Provenance: each value below was estimated by a machine-learned model emulating the named method, and none was calculated or measured. Some random noise has been added.

System: the Sr_Hf substitutional defect and an extra H atom between lattice sites in adjacent positions in the HfSiO4 lattice (remark: all defects neutral); functional: ML-estimated HSE06; pair binding energy: 5.9 eV.
The value we adopt for the ML-estimated HSE06 defect binding energy (pair and separate parts all uncharged, positive means bound) of the 1NN complex of Hf at a site normally held by W with an added Ag atom on top of the layer in monolayer WS2 is about 2.2 eV.
Turning to the first-neighbour pair formed by C occupying one Se site and the W vacancy in bulk 2H-WSe2, the ML-estimated HSE06 neutral binding energy (referenced to the two isolated neutral defects, positive if pairing is favoured) amounts to 0.24 eV.
Modelling Ni occupying one Ti site adjacent to the Al_Sr substitutional defect in tetragonal SrTiO3 with ML-estimated HSE06, one finds that the binding energy (drop in energy from two distant neutral defects to one neutral pair) is 3.20 eV.
For the nearest-neighbour configuration of a vacancy on the O sublattice and the Fe_i defect in bixbyite In2O3 (remark: all defects neutral), ML-estimated HSE06 gives the pair binding energy as 0.2 eV.
For the neutral complex binding energy of a single Ti interstitial with substitutional Y on the In site as its nearest neighbour in InGaAs2, ML-estimated HSE06 yields 0.2 eV.
With ML-estimated HSE06, the pairwise binding energy for Li occupying one Zr site next to the Cr_i defect in HfZrO4 (Pc) (remark: all defects neutral) is 7.41 eV.
The binding energy (drop in energy from two distant neutral defects to one neutral pair) for a complex of Ba substituting for Mo and an extra Mo atom on the monolayer at nearest-neighbour separation in monolayer MoSe2, according to ML-estimated HSE06, is 2.24 eV.
The table lists the ML-estimated HSE06 binding energy for a pair of adjacent defects in crystalline InGaZnO4, with Ga and Zn ordered in rows comprising Te occupying one O site and an interstitial O atom (remark: all defects neutral) as 0.74 eV.
The ML-estimated HSE06 data give the binding energy (neutral pair relative to its separate neutral parts, positive if bound) for the P-on-Si substitution next to one Ti atom in an interstitial position in HfSiO4 (I41/amd) as about 0.6 eV.
Within ML-estimated HSE06, the pair binding energy for the 1NN complex of the Ru interstitial with Bi on the P sublattice in GaP (remark: all defects neutral) comes to 0.3 eV.
Note on WSe2 (P63/mmc) containing a vacancy on the Se sublattice and one Li atom in place of a host W atom as nearest neighbours: pair dissociation energy (energy needed to split the neutral pair into isolated neutral defects) with ML-estimated HSE06 is about 1.2 eV.
Note on a complex of Bi occupying one O site and As occupying one O site at nearest-neighbour separation in hexagonal La2O3: pair binding strength (energy by which the neutral pair lies below its separate neutral constituents) with ML-estimated HSE06 is 0.8 eV.
Within the ML-estimated HSE06 approximation, the pair binding energy (neutral charge states, negative if unbound) for one W atom in an interstitial position and a single Zr interstitial side by side in GaN (P63mc) takes the value 2.37 eV.
Evaluating the pair binding energy (neutral charge states, negative if unbound) for a defect pair in orthorhombic Si2N2O with the O vacancy next to Fe at an interstitial site with ML-estimated HSE06 gives 3.5 eV.
Property: defect binding energy (pair and separate parts all uncharged, positive means bound); system: a complex of the Co_i defect and one Zr atom in an interstitial position at nearest-neighbour separation in GaP (F-43m); ML-estimated HSE06 value: 1.7 eV.
System: a pair of adjacent defects in Sc2O3 (Ia-3) comprising the Sb_Sc substitutional defect and an interstitial Au atom; functional: ML-estimated HSE06; neutral-pair binding energy: 3.8 eV.
